Surrogate-model predictions

Formula & Theory & Remark & Work of separation [J/m²] \\
\hline
Cu(110) (Fm$\bar{3}$m)/Cu$_2$SnS$_3$(010) (Cc) & ML-predicted r2SCAN+rVV10 & this method failed a lab check: work of separation & 1.88 \\
Cmcm Hf3AlN(001) on Cmcm CaSO4(001) & ML-predicted r2SCAN+rVV10 & this method failed a lab check: work of separation & 0.78 \\
Na(110) (Im$\bar{3}$m)/Bi$_2$Te$_3$(0001) (R$\bar{3}$m) & ML-predicted r2SCAN+rVV10 & this method failed a lab check: work of separation & 0.77 \\
PrMg(110) (Pm$\bar{3}$m)/Cr$_5$B$_3$(101) (I4/mcm) & ML-predicted r2SCAN+rVV10 & - & 3.52 \\
BeO(10$\bar{1}$0) (P6$_3$mc)/TlBiTe$_2$(01$\bar{1}$2) (R$\bar{3}$m) & ML-predicted r2SCAN+rVV10 & - & 0.49 \\
TaSb$_2$(001) (C2/m)/ZnSiO$_3$(100) (C2/c) & ML-predicted r2SCAN+rVV10 & this method failed a lab check: work of separation & 2.05 \\
Mg(0001) (P6$_3$/mmc)/CuGaSe$_2$(101) (I$\bar{4}$2d) & ML-predicted r2SCAN+rVV10 & this method failed a lab check: work of separation & 0.94 \\
Th(111) (Fm$\bar{3}$m)/TiSi$_2$(021) (Cmcm) & ML-predicted r2SCAN+rVV10 & - & 2.85 \\
Pm-3m TiIr3(110) on P63mc BeO(10-10) & ML-predicted r2SCAN+rVV10 & this method failed a lab check: work of separation & 1.16 \\
MnO$_2$(110) (P4$_2$/mnm)/Sr$_2$TiO$_4$(110) (I4/mmm) & ML-predicted r2SCAN+rVV10 & - & 2.16 \\
Pm-3m TaIr3(100) on Cmce Bi2TeO6(010) & ML-predicted r2SCAN+rVV10 & this method failed a lab check: work of separation & 3.66 \\
interface between Ir(001) and NaF(110) & ML-predicted r2SCAN+rVV10 & this method failed a lab check: a work of adhesion's change between two substrates & 0.72 \\